Estimated by a model fitted to DFT

Crystal & Space group & Case & Method & Result \\
\hline
alpha-Al2O3 & - & magnesium replacing an aluminum atom next to sulfur on the oxygen site & estimated HSE06 & binding energy (attraction positive) for Mg_Al(+1) + S_O(+4) → Mg_Al–S_O(+5) 2.51 eV \\
monoclinic HfO2 & P21/c & substitutional Na on the Hf sublattice next to Zr replacing a Hf atom & surrogate HSE06 & binding energy, neutral complex from neutral partners 0 eV \\
beta-Ga2O3 & C2/m & substitutional Ti on the Ga site next to an extra H atom between lattice sites & ML-estimated HSE06 & binding energy of the complex formed via Ti_Ga(+1) + H_i(+1) → Ti_Ga–H_i(+2) -0.39 eV \\
wurtzite AlN & - & substitutional B on the Al sublattice next to Sn in place of one Al atom & ML-estimated HSE06 & neutral-state association energy 0.48 eV \\
zinc-blende GaAs & F-43m & P at an As site next to P in place of one Ga atom & ML-estimated HSE06 & binding energy (positive if they attract) (P_As(0) + P_Ga(+2) → P_As–P_Ga(+2)) -0.02 eV \\
bixbyite In2O3 & Ia-3 & nearest-neighbor pair of molybdenum replacing an indium atom and calcium at an indium site & surrogate HSE06 & charge-conserving binding energy for Ca_In(-1) + Mo_In(+3) → Ca_In–Mo_In(+2) 1.37 eV \\
InGaZnO4 & P2/m & Te on O's site next to interstitial Zn, an ordered alloy & ML-HSE06 & binding energy (positive if they attract) (Te_O(0) + Zn_i(0) → Te_O–Zn_i(0)) 0.5 eV \\
hexagonal La2O3 & - & Hf-on-La substitution with a single C atom replacing O as its nearest neighbour & ML-predicted HSE06 & fixed-charge binding energy (q = 0) 0.7 eV \\
silicon & - & Ag_Si-Si_i pair & ML-HSE06 & complex binding energy for total charge 0 3.09 eV \\
wurtzite GaN & P63mc & Sn_Ga-Fe_i complex & ML-estimated HSE06 & binding energy (positive if they attract) (Sn_Ga(+1) + Fe_i(0) → Sn_Ga–Fe_i(+1)) 0.06 eV \\
4H-SiC & - & sulfur in place of one carbon atom next to a manganese atom at an interstitial site & surrogate HSE06 & binding energy (positive if they attract) (S_C(+2) + Mn_i(+2) → S_C–Mn_i(+4)) -2.21 eV \\
tetragonal SrTiO3 & - & complex of a hydrogen atom at an interstitial site and a hydrogen interstitial & estimated HSE06 & binding energy of the neutral pair -0.05 eV \\
β-Si3N4 & - & complex of a vacant N site and an extra, interstitial Fe atom & estimated HSE06 & association energy for v_N(-1) + Fe_i(0) → v_N–Fe_i(-1) 2.57 eV \\
bulk 2H-MoS2 & - & Hf_Mo-P_Mo pair & ML-HSE06 & energy released by the reaction Hf_Mo(0) + P_Mo(0) → Hf_Mo–P_Mo(0) 0.45 eV \\
m-ZrO2 & - & interstitial C atom as a nearest neighbour of an extra Cu atom between lattice sites & ML-predicted HSE06 & complex binding energy, C_i(+1) + Cu_i(+1) → C_i–Cu_i(+2) 0.35 eV \\
cubic boron monoarsenide & F4̄3m & vanadium in an interstitial position next to potassium in an interstitial position & ML-predicted HSE06 hybrid DFT & binding energy (positive if they attract) (K_i(+1) + vanadium_i(0) + e⁻ → K_i–vanadium_i(0)) 0.6 eV \\
bulk 2H-WSe2 & - & Cl on Se's site next to F on Se's site & ML-HSE06 & pair binding energy for a Fermi level at mid-gap 0.23 eV \\
diamond-cubic Ge & Fd-3m & Si at a Ge site next to a Ni atom at an interstitial site & ML-predicted HSE06 & stabilization energy of the pair in Si_Ge(0) + Ni_i(0) → Si_Ge–Ni_i(0) 0.1 eV \\
alpha-quartz SiO2 & P3221 & nearest-neighbor pair of a nitrogen atom at an interstitial site and tin substituting for silicon & ML-HSE06 & equilibrium binding energy at the valence band's top 0.42 eV \\
fluorite CeO2 & - & Ga on the Ce site paired with Si substituting for O & ML-HSE06 & binding energy (positive if they attract) (Ga_Ce(-1) + Si_O(+2) → Ga_Ce–Si_O(+1)) 2.64 eV \\
MgO & Fm-3m & S_O substitution paired with a Sn_Mg substitution & surrogate HSE06 & equilibrium binding energy at the valence band's top -1.01 eV \\
wurtzite ZnO & - & Al on the Zn site paired with Si at an O site & estimated HSE06 & E_B (neutral) -0.08 eV \\
zinc-blende AlAs & - & interstitial K next to interstitial Ni & surrogate HSE06 & binding energy with the Fermi level at the valence band's top -0.53 eV \\
rhombohedral LaAlO3 & R-3c & 1NN complex of Y occupying one Al site with Hf occupying one Al site & surrogate HSE06 & binding energy with pair and constituents neutral 0.06 eV \\